Task: estimate the ML-r2SCAN+rVV10 result for In2O3–SnO2–SiO2 glass (49.3 mol% In2O3, 38.8 mol% SnO2, 11.9 mol% SiO2) (remark: a learned potential made the glass).
Answer: gravimetric density 6.47 g/cm3

Task: estimate the ML-r2SCAN+rVV10 with HSE06 band edges result for monolayer ZrS2 on Ta2Se (remark: this method failed a lab check).
Answer: Schottky barrier height for electrons 0.26 eV